Q: What does ML-r²SCAN+U give for a (112̄0) slab of ZnGeTeO₆ in P3̄1c (from the bulk band edges)?
A: The ionization energy is 8.63 eV.

Q: What does ML-r2SCAN give for a (101) slab of TbLiS₂ in Pnma (from the bulk band edges) (remark: 4f levels left out)?
A: The ionization energy is 5.66 eV.

Q: What does ML-HSE06 give for a (100) slab of ScOBr in C2/m (from the bulk band edges)?
A: The ionization energy is 7.94 eV.

Q: What does ML-r2SCAN give for a (110) slab of Ba₂RaSi₂GeO₉ in C2/m (from the bulk band edges)?
A: The ionization energy is 6.05 eV.

Task: estimate the ML-HSE06 result for a (001) slab of YZr₉O₂₀ in P1 (from the bulk band edges).
Answer: ionization energy 7.52 eV

Task: estimate the ML-r²SCAN+rVV10 result for the (20-1) surface of NbAs3Cl4O3F10 in P21/m (from the bulk band edges).
Answer: ionization energy 8.96 eV

Q: What does ML-r2SCAN give for a (111) slab of Ba₂GdNbO₆ in C2/m (from the bulk band edges)?
A: The ionization energy is 5.77 eV.

Task: estimate the ML-HSE06 result for a (101) slab of YAlSiO₅ in P1 (from the bulk band edges).
Answer: ionization energy 7.74 eV

Task: estimate the ML-HSE06 result for a (011) slab of Cs₂LaSmS₄ in Pmma (from the bulk band edges) (remark: 4f levels left out).
Answer: ionization energy 4.80 eV

Task: estimate the ML-HSE06 result for a (001) slab of Ca₂SbO₃N in Pnma (from the bulk band edges).
Answer: ionization energy 4.98 eV

Q: What does ML-HSE06 give for the (120) surface of CuHgZnAlTe4 in I-4 (from the bulk band edges)?
A: The ionization energy is 5.36 eV.

Q: What does ML-r²SCAN+U give for the (101) surface of CoSnF6 in P43212 (from the bulk band edges)?
A: The ionization energy is 8.43 eV.

Task: estimate the ML-r2SCAN result for a (001) slab of Na₉Ag₆Sb₅S₁₅ in C2/c (from the bulk band edges).
Answer: ionization energy 4.72 eV

Q: What does ML-r2SCAN give for a (100) slab of Bi₂O(SO₄) in C2/m (from the bulk band edges)?
A: The ionization energy is 5.95 eV.

Q: What does ML-HSE06 give for a (010) slab of Ni₂HfO₄ in Cmmm (from the bulk band edges)?
A: The ionization energy is 7.29 eV.

Task: estimate the ML-HSE06 result for a (111) slab of K₂GaF₅ in Pnma (from the bulk band edges).
Answer: ionization energy 8.99 eV